Properties predicted by machine learning for known or invented materials (not first-principles results)

Crystal, Symmetry, System, Theory, Remark, Result
Hf2N2S, P-3m1, "Cl on S's site, in the growth that favours it most", ML-r²SCAN with HSE06 band edges, further charges may be stable, defect formation energy E^f for a mid-gap Fermi level -0.4 eV
N2 Si1 Zn1, Pna2_1, C at the N position, "an ML model of the study of a defect (r²SCAN+rVV10, against HSE06's band edges)", further charges may be stable, defect formation energy at mid-gap under the most favorable growth conditions 2.1 eV
AgVO3·H2O, Pnma, "Cl at the O position, at the chemical potential limit most favorable to the defect", ML-r²SCAN+rVV10 with HSE06 band edges, further charges may be stable, defect formation energy E^f for a mid-gap Fermi level 0.9 eV
Bi3Ga5O12, Ia-3d, interstitial H, "an ML model of the study of a defect (r²SCAN, against HSE06's band edges)", further charges may be stable, defect formation energy at mid-gap under the most favorable growth conditions 1.1 eV